Surrogate-model predictions for known or invented materials (not first-principles results):

When the Bi–Pd antisite pair in cubic YPd2Bi [Fm-3m, #225] (charge: 0) is calculated with ML-r2SCAN meta-GGA, the formation energy of a pair of neighbouring anti-site defects is 1.98 eV. When the Hf–Tl antisite pair in monoclinic Hf5Ti15TlN10 [P2/m, #10] (charge: 0) is calculated with ML-r2SCAN meta-GGA, the formation energy of a pair of neighbouring anti-site defects is 2.27 eV. When the Mg–Zn antisite pair in trigonal BaMgZnF6 [P-31c, #163] (charge: 0) is calculated with ML-r2SCAN meta-GGA, the formation energy of a pair of neighbouring anti-site defects is -0.21 eV. We ran ML-r2SCAN meta-GGA on the Fe–Nb antisite pair in cubic Nb4Fe2N [Fd-3m, #227] (charge: 0) and found that its formation energy of a pair of neighbouring anti-site defects is 1.03 eV. We ran ML-r2SCAN meta-GGA on the In–As antisite pair in tetragonal InGe2As [I-42d, #122] (charge: 0) and found that its formation energy of a pair of neighbouring anti-site defects is 1.39 eV. We ran ML-r2SCAN+rVV10 on the Rh–Sb antisite pair in triclinic Sb3P8Rh9S38 [P1, #1] (charge: 0) and found that its formation energy of a pair of neighbouring anti-site defects is 2.01 eV. When the Al–Li antisite pair in tetragonal LiAlS2 [I-42d, #122] (charge: 0) is calculated with ML-r2SCAN meta-GGA, the formation energy of a pair of neighbouring anti-site defects is 2.10 eV. We ran ML-r2SCAN meta-GGA on the Y–Ga antisite pair in rhombohedral GaYO3 [R32, #155] (charge: 0) and found that its formation energy of a pair of neighbouring anti-site defects is 1.75 eV. When the Ru–Ti antisite pair in cubic TiRu3C [Pm-3m, #221] (charge: 0) is calculated with ML-r2SCAN meta-GGA, the formation energy of a pair of neighbouring anti-site defects is 3.33 eV. We ran ML-r2SCAN meta-GGA on the Al–Mn antisite pair in tetragonal MnAl3 [I4/mmm, #139] (charge: 0) and found that its formation energy of a pair of neighbouring anti-site defects is 0.98 eV. We ran ML-r2SCAN meta-GGA on the Al–Ni antisite pair in cubic Hf6Ni7Al16 [Fm-3m, #225] (charge: 0) and found that its formation energy of a pair of neighbouring anti-site defects is 1.50 eV. When the Na–Sn antisite pair in orthorhombic NaLiSnS2 [Cmc21, #36] (charge: 0) is calculated with ML-r2SCAN+rVV10, the formation energy of a pair of neighbouring anti-site defects is 0.66 eV. When the Sr–Si antisite pair in orthorhombic Sr2YSi6 [Pmmn, #59] (charge: 0) is calculated with ML-r2SCAN meta-GGA, the formation energy of a pair of neighbouring anti-site defects is 3.01 eV. When the Al–Fe antisite pair in tetragonal Fe7Ni2Al [P4/mmm, #123] (charge: 0) is calculated with ML-r2SCAN meta-GGA, the formation energy of a pair of neighbouring anti-site defects is -0.14 eV. When Fe and Ga on each other's sites in Al7Ga7Fe7Cu3O32 [P63mc] (charge: 0) is calculated with ML-r2SCAN+U, the formation energy of a pair of neighbouring anti-site defects is -0.19 eV. When the Mg–Zn antisite pair in triclinic MgZn2US4 [P-1, #2] (charge: 0) is calculated with ML-r2SCAN meta-GGA, the formation energy of a pair of neighbouring anti-site defects is 0.01 eV. We ran ML-r2SCAN meta-GGA on F and Mg on each other's sites in NaLi3Mg4Rh4F24 [P21/m] (charge: 0) and found that its formation energy of a pair of neighbouring anti-site defects is 4.93 eV. When O and Si on each other's sites in Si2O(BO3)2 [Cm] (charge: 0) is calculated with ML-r2SCAN meta-GGA, the formation energy of a pair of neighbouring anti-site defects is 10.72 eV. We ran ML-r2SCAN meta-GGA on As and P on each other's sites in La4AsP2O [Cmcm] (charge: 0) and found that its formation energy of a pair of neighbouring anti-site defects is -0.01 eV. When the Ce–Nb antisite pair in tetragonal CeNbO4 (charge: 0) is calculated with ML-r2SCAN+U, the formation energy of a pair of neighbouring anti-site defects is 2.14 eV. We ran ML-r2SCAN+rVV10 on the P–Ag antisite pair in monoclinic LaAg3P2S8 [C2/c, #15] (charge: 0) and found that its formation energy of a pair of neighbouring anti-site defects is 2.73 eV. We ran ML-r2SCAN meta-GGA on U and Cr on each other's sites in Na4Cr3UO14 [P-1] (charge: 0) and found that its formation energy of a pair of neighbouring anti-site defects is 2.40 eV. When the Te–Hf antisite pair in tetragonal Hf3Te [P42/n, #86] (charge: 0) is calculated with ML-r2SCAN meta-GGA, the formation energy of a pair of neighbouring anti-site defects is 2.53 eV. When the Os–Ni antisite pair in rhombohedral YOsNi [R3m, #160] (charge: 0) is calculated with ML-r2SCAN meta-GGA, the formation energy of a pair of neighbouring anti-site defects is 0.45 eV.